# Learned estimates of DFT results for materials that may not exist

Task: estimate the ML-r2SCAN result for orthorhombic CaAg6Ga6 (space group Immm, orthorhombic).
Answer: estimated band gap 0.00 eV

Task: estimate the ML-r²SCAN+U result for monoclinic Fr2LiCoF6 (space group C2/m, monoclinic).
Answer: estimated band gap 2.45 eV